SrPu2S5 [P21/c], (010) surface by ML-r2SCAN+rVV10 → ionization potential 5.2 eV
MoN deposited on c-BN(110) by ML-r2SCAN with HSE06 band edges (remark: this method failed a lab check) → electron barrier 3.9 eV
CrZn [Pm-3m], (110) surface by ML-RPBE → adsorption energy of C by RPBE 2.2 eV
LaNiPdGa [R3m] by ML-r²SCAN → energy of formation -0.7 eV per atom
BaCoPdAs₂ [I4̄m2] by ML-r²SCAN → plasma frequency 3.2 eV
non-crystalline Ge₀.₁₄Sb₀.₃₂Te₀.₅₄ by an ML model of a learned potential → density 5.9 g/cm³
Ba₃LaRhO₆ [R3̄c] by ML-HSE06 → estimated band gap 3.6 eV
bismuth oxychloride (BiOCl) [Cc] by ML-r2SCAN+rVV10 → mean lattice thermal conductivity with one isotope of each element at 300 K by the Boltzmann equation in r2SCAN 2.6 W/(m K)
amorphous Sn33In29Ga22Zn16 oxide by ML-r2SCAN+rVV10 (remark: a learned potential made the glass) → density 6.3 g/cm³
Ti₃Cu₄ deposited on InP(100) by ML-r²SCAN → interface energy -0.8 J/m²
amorphous Ge28Ga13S41Te18 by ML-r2SCAN+D3 (remark: a learned potential made the glass) → estimated gap without tail states 1.5 eV
ordered ZnGaTe₁.₅Se₀.₅ [C2] by ML-GW (G₀W₀@r2SCAN) → estimated band gap 1.9 eV